Predictions of a model fitted to DFT for real and hypothetical materials.

compound & symmetry & case & theory & remark & result \\
\hline
CsCaPS$_4$(10$\bar{1}$) slab & P2$_1$/m & from the bulk band edges & ML-HSE & - & ionisation energy 5.15 eV \\
amorphous Si90Sr7Ti3 oxide & - & - & ML-r²SCAN & a learned potential made the glass & energy of formation (E$_{form}$) -2.96 eV per atom \\
CeAmCu$_6$Ni$_3$Po$_6$ & Imm2 & - & ML-r2SCAN+rVV10 & - & modulus of rigidity (G) 24.7 GPa \\
NbCrN in contact with c-BN(001) & - & - & ML-r2SCAN with HSE06 band edges & this method failed a lab check & n-type barrier height 3.65 eV \\
stack with a mixed oxide of thallium (75%) and samarium (25%) between amorphous SiO$_2$ and amorphous HfO$_2$ & - & - & ML-r²SCAN & a learned potential made the glass; this method failed a lab check; the HfO2 is largely crystalline & shift in threshold voltage -1.018 V \\
NaTi$_2$W$_4$Bi$_2$ & I4/mmm & - & ML-r²SCAN & - & predicted bandgap 0.00 eV \\
HfNi$_4$As$_3$(102) slab & P4/mmm & - & ML-RPBE & - & DFT-RPBE adsorption energy E$_{ads}$ of C 2.75 eV \\
BaAc$_2$ZnO$_5$(111) slab & I4/mcm & from the bulk band edges & ML-HSE & - & ionisation energy 5.04 eV \\
Ca$_3$Ti$_3$H$_4$CN$_{14}$ & P$\bar{1}$ & titanium self-interstitial (Ti$_\text{i}$) & ML-r2SCAN with HSE06 band edges & further charges may be stable & (0/+1) level relative to the valence band maximum 2.62 eV \\
Mg(0001) on Y-ended YB2(11−21) (aluminium diboride structure) & - & - & ML-r2SCAN+rVV10 & this method failed a lab check & work of separation 1.49 J m-2 \\
TbBi2O4Br & P4/mmm & Ca on Tb's site, in the growth that favours it most & ML-r2SCAN with HSE06 band edges & further charges may be stable & E$_{form}$ (E$_F$ at midgap) 0.61 eV \\
Sr$_3$CuNb$_2$O$_9$ & C2/m & - & ML-r²SCAN & - & formation enthalpy -2.89 eV per atom \\